Machine-learning estimates, not calculations

3C-SiC in F-43m, cubic, vacancy-assisted diffusion of substitutional Ca on C sites, q=-4 by estimated r2SCAN meta-GGA -> migration barrier 4.66 eV
ferroelectric orthorhombic HfO$_{2}$, Mn–Sr defect pair ($\mathrm{Mn_{i}}$–$\mathrm{Sr_{Hf}}$) by ML-HSE06 hybrid DFT (remark: shallow levels aren't counted) -> (3+/2+) CTL below the CBM 4.97 eV